Estimated by a model fitted to DFT

Calculations on Mg(0001) bonded to Ni2Si(100) with surrogate r²SCAN+rVV10 (remark: this method has passed no lab check, and failed one on pairs that react) yield a reversible work per unit area to separate the interface into two free surfaces of 2.5 J/m².